Output of a DFT surrogate for possibly hypothetical materials (not first-principles results).

Dy4PdHf12 (Im-3m)
functional: ML-DFT-r2SCAN
states at Fermi level: 1.25 per eV per atom

Gd2VO2Se2 (C2/m)
functional: ML-DFT-r2SCAN
electron polaron mass: 2.36 m_e

Pa2SCl8 (C2/m)
functional: ML-r2SCAN+rVV10
Young's modulus: 20.3 GPa

NaNbS3 (P21/m)
functional: ML-r2SCAN with spin–orbit coupling
valence spin splitting coefficient α: 0.0000 eV Å

Li3AuS2 (Ibam)
functional: ML-r2SCAN shifted to the HSE06 gap
onset of direct absorption at 10 per μm: 3.90 eV

Ca2NiWO6 (R3)
functional: ML-r2SCAN+U
vibrational free energy (298 K): 37 meV/atom

Hg0.25Mg0.75Se–In0.6875Al0.3125As heterointerface on Al0.5625Ga0.4375Sb(001)
functional: ML-HSE06 with spin–orbit coupling
estimated second layer's gap: 0.65 eV

CdFe2S4 (I-4)
functional: ML-r2SCAN with spin–orbit coupling
conduction spin splitting: 0.2 meV

RbPbSe3 (C2/c)
functional: ML-r2SCAN+rVV10 and r2SCAN
strongest infrared line: 113 cm-1

Y6CuNiSb2Pt26 (Pm)
functional: ML-DFT-r2SCAN
states at Fermi level with spin-orbit coupling: 0.609 per eV per atom

NiGaBi4S8 (I4/mmm)
functional: ML-DFT-r2SCAN
mean phonon frequency: 163 cm-1

ordered GaGeTe0.5S0.5 (R3m)
functional: an ML model of an independent-particle absorption spectrum (r2SCAN+D4, shifted to HSE06's gap)
birefringence at 589 nm: 0.212

La(OH)Cl2 (P2_1/m)
functional: ML-r2SCAN with spin–orbit coupling
conduction spin splitting: 0.0 meV

Mg3NO4 (P2/c)
functional: ML-r2SCAN+U
bulk over shear modulus: 1.61

Ca2Pd4AuSi3 (P-4m2)
functional: ML-DFT-r2SCAN
formation energy with spin-orbit coupling: -0.71 eV/atom

TaB (101) covered by CuZn (110)
functional: ML-r2SCAN+rVV10
remark: this method failed a lab check
work of adhesion (at most twice the metal's surface energy): 3.26 J/m²

CaYMn2O6 (P6mm)
functional: ML-r2SCAN+U
spin polarisation at Fermi level: 100 %

W2Au3Ag (Pmm2)
functional: ML-DFT-r2SCAN
interband ε2 (1.5 eV): 29.2

Ca2AuY4Ge3 (P-4m2)
functional: ML-DFT-r2SCAN
cohesive energy with spin-orbit coupling: 4.32 eV/atom

YZrMo (Cmcm)
functional: ML-DFT-r2SCAN
resistivity times mean free path along best axis: 9.5 ×10⁻¹⁶ Ω m²

LaNdCo2 (R3m)
functional: ML-DFT-r2SCAN
remark: 4f moments left out
size of the spin polarisation at Fermi level: 1.1 %

Ga5C4 (P2/m)
functional: ML-DFT-r2SCAN
cohesive energy with spin-orbit coupling: 4.83 eV/atom

Ba(OCN)I (Pnma)
functional: ML-DFT-r2SCAN
total infrared intensity: 2573 km/mol

Ta3AlSn3S3 (Cmmm)
functional: ML-DFT-r2SCAN
universal anisotropy index: 1.22